Surrogate-model predictions

Calculations on Zn(0001) on Y2Si2O7(110) (thortveitite structure) with surrogate r²SCAN+rVV10 (remark: this method failed a lab check: a work of adhesion's change between two substrates) yield a work of separation of 0.67 J/m².
Calculations on SrMg2N2(0001)/cubic GeTe(100) with surrogate r²SCAN+rVV10 yield a work of separation of 0.9 J/m².
With surrogate r²SCAN+rVV10, we obtain for V3B4(110)/VB(010) a work of separation of 5.57 J/m².
With surrogate r²SCAN+rVV10, we obtain for NiTe2(0001)/CoSn(10-10) a work of separation of 1.48 J/m².
With surrogate r²SCAN+rVV10, we obtain for SrY2O4(100)/NaHoS2(0001) a work of separation of 0.92 J/m².
Calculations on TiAl(101) on MoB(112) (α-MoB structure) with surrogate r²SCAN+rVV10 (remark: this method has passed no lab check, and failed one on pairs that react) yield a work of separation of 4.23 J/m².
Calculations on Pm-3m BaNbO3(100) on Pnma SrNbO3(010) with surrogate r²SCAN+rVV10 yield a work of separation of 2.9 J/m².
Calculations on ZrGe(001)/Zr5Te6(10-10) with surrogate r²SCAN+rVV10 yield a work of separation of 1.82 J/m².
Calculations on TaGe2(0001)/Ge2ON2(100) with surrogate r²SCAN+rVV10 (remark: this method failed a lab check: work of separation) yield a work of separation of 2.8 J/m².
Calculations on PtSi(011)/Zr3O(10-11) with surrogate r²SCAN+rVV10 yield a work of separation of 3.53 J/m².
Calculations on Sr(001) on LiTaO3(11−20) (lithium niobate structure) with surrogate r²SCAN+rVV10 (remark: this method failed a lab check: a work of adhesion's change between two substrates) yield a work of separation of 1.31 J/m².
With surrogate r²SCAN+rVV10, we obtain for Nb3Au(100)/ErMg(100) a work of separation of 3.28 J/m².
Calculations on R-3m PdCoO2(01-12) on Fm-3m Cu(111) with surrogate r²SCAN+rVV10 yield a work of separation of 2.17 J/m².
Calculations on ZrIr3(111)/ScAl3C3(0001) with surrogate r²SCAN+rVV10 (remark: this method failed a lab check: work of separation) yield a work of separation of 2.11 J/m².
Calculations on I4/mmm In(001) on Fm-3m ScN(100) with surrogate r²SCAN+rVV10 (remark: this method failed a lab check: work of separation) yield a work of separation of 0.93 J/m².
With surrogate r²SCAN+rVV10, we obtain for LiZn(110)/MgF2(101) (remark: this method failed a lab check: work of separation) a work of separation of 0.72 J/m².